At the ML-r2SCAN meta-GGA level, NaLi2Co3O6 (C2/m, monoclinic) shows a hole mass of 6 m_e. According to ML-HSE06 hybrid DFT, SrCa6O7 (R3, rhombohedral) has an estimated band gap of 5.3 eV.